Surrogate-model predictions for known or invented materials

[ML-r²SCAN+rVV10 with HSE06 band edges] potassium silver phosphide K3Ag3P2 (R-3m, no. 166), phosphorus self-interstitial (P_i), defect formation energy minimized over growth conditions (remark: further charges may be stable): formation energy with Fermi level in mid gap = 1.85 eV
[an ML model of the study of a defect (r²SCAN, against HSE06's band edges)] mercury beryllium telluride HgBe7Te8 (P-42m, no. 111), interstitial hydrogen atom (H_i) (remark: further charges may be stable): defect's formation energy in mid-gap, under the growth that favours it = 1.64 eV
[ML-r²SCAN with HSE06 band edges] indium arsenide InAs (P6_3mc, no. 186), indium self-interstitial (In_i), defect formation energy minimized over growth conditions (remark: further charges may be stable): formation energy with Fermi level in mid gap = 1.37 eV
[an ML model of the study of a defect (r²SCAN, against HSE06's band edges)] Bi2O2Te (I4/mmm), F on O's site (remark: further charges may be stable): defect's formation energy in mid-gap, under the growth that favours it = 0.13 eV
[ML-r²SCAN+rVV10 with HSE06 band edges] calcium strontium arsenide Ca2SrAs2 (Cmc2_1, no. 36), holmium atom occupying a calcium lattice site (Ho_Ca), defect formation energy minimized over growth conditions (remark: further charges may be stable): formation energy with Fermi level in mid gap = 0.32 eV
[ML-r²SCAN with HSE06 band edges] lithium lanthanum iridium hydride Li2LaIrH8 (P-3, no. 147), missing lanthanum atom (v_La), defect formation energy minimized over growth conditions (remark: further charges may be stable): formation energy with Fermi level in mid gap = 4.07 eV
[ML-r²SCAN with HSE06 band edges] zinc tin arsenide ZnSnAs2 (I-42d, no. 122), missing arsenic atom (v_As), defect formation energy minimized over growth conditions (remark: further charges may be stable): formation energy with Fermi level in mid gap = 1.43 eV
[ML-r²SCAN+rVV10 with HSE06 band edges] GeS2 (P21/c), Al on Ge's site, in the growth that favours it most (remark: further charges may be stable): formation energy with Fermi level in mid gap = 0.35 eV
[ML-r²SCAN+rVV10 with HSE06 band edges] P2SeS6 (R3), Cl on S's site, in the growth that favours it most (remark: further charges may be stable): formation energy with Fermi level in mid gap = 1.00 eV
[an ML model of the study of a defect (r²SCAN+rVV10, against HSE06's band edges)] sodium silver tin telluride NaAgSnTe2 (Pnma, no. 62), interstitial hydrogen atom (H_i) (remark: further charges may be stable): defect's formation energy in mid-gap, under the growth that favours it = 1.58 eV
[ML-r²SCAN with HSE06 band edges] indium tin oxide In4Sn3O12 (P1, no. 1), promethium atom occupying an indium lattice site (Pm_In), defect formation energy minimized over growth conditions (remark: further charges may be stable): formation energy with Fermi level in mid gap = 0.54 eV
[ML-r²SCAN with HSE06 band edges] HfSn2O4 (P42/mbc), interstitial Sn, in the growth that favours it most (remark: further charges may be stable): formation energy with Fermi level in mid gap = 2.98 eV
[ML-r²SCAN+rVV10 with HSE06 band edges] In4HgP4S (R3m, no. 160), magnesium atom occupying an indium lattice site (Mg_In), defect formation energy minimized over growth conditions (remark: further charges may be stable): formation energy with Fermi level in mid gap = 1.52 eV
[an ML model of the study of a defect (r²SCAN+rVV10, against HSE06's band edges, with one trapped carrier's self-interaction removed)] indium thorium iodide In2ThI6 (P2_1/c, no. 14), bromine atom occupying an iodine lattice site (Br_I) (remark: further charges may be stable): defect's formation energy in mid-gap, under the growth that favours it = 0.17 eV
[ML-r²SCAN+rVV10 with HSE06 band edges] SnAg2TeSe2 (Cmc2_1, no. 36), iodine atom occupying a tellurium lattice site (I_Te), defect formation energy minimized over growth conditions (remark: further charges may be stable): formation energy with Fermi level in mid gap = 0.84 eV
[ML-r²SCAN with HSE06 band edges] ordered Mg0.25Zn0.75O (P-43m, no. 215), missing magnesium atom (v_Mg), defect formation energy minimized over growth conditions (remark: further charges may be stable): formation energy with Fermi level in mid gap = 4.10 eV